| crystal | space group | method | remark | result |
|---|---|---|---|---|
| La₃Al₂MoO₉ | #164 | ML-r2SCAN+U | - | formation energy from the elements -3.42 eV per atom |
| RuAl(110) on Ga-ended Ti2GaC(0001) (211 MAX structure) | - | ML-r2SCAN+rVV10 | this method failed a lab check | work of separation (WoS) 3.78 J/m² |
| amorphous Si67Zr24B9 oxynitride with 43% N | - | ML-DFT-r2SCAN | a learned potential made the glass | static dielectric constant ε0 9.3 |
| amorphous Al89Hf11 oxynitride with 79% N | - | ML-r2SCAN+rVV10 | a learned potential made the glass | E_form -1.76 eV per atom |